Estimates, from a fitted model

For each compound: ML-estimated coefficient of thermal conductivity [W/(m K)]; ML-estimated Debye temperature [K]; ML-estimated volume per atom [Å³]; ML-estimated heat of formation [eV/atom]; ML-estimated shear modulus G [GPa]
CeGa3 = 16 277 20.9 -0.59 45.9
ClSSb (#198) = 1.2 184 25.3 -0.61 12.5
NaSi0.31Ge0.69 = 1.1 257 25.0 -0.16 12.2
Ba0.81Sr0.19Cl2 = 1.1 212 30.2 -2.93 13.7
SbSnZr = 19 301 23.4 -0.67 58
PtS1.94Se0.06 = 43 249 18.37 -0.36 36.2
Al2BaGeSe6 = 0.69 223 26.6 -1.16 18.5
Al2BaO6Si (#146) = 2.9 552 12.58 -3.43 64